crystal	space group	system	functional	heat of solution from its element [eV]
Ti	P63/mmc	dilute Ca solute	ML-r2SCAN	2.17
Mn	I-43m, #217	dilute Sn dopant	ML-r2SCAN	-0.26
Sn	I41/amd, #141	dilute Sb dopant	ML-r2SCAN	0.15
Bi-II	-	dilute Ge dopant	ML-r2SCAN+rVV10	0.54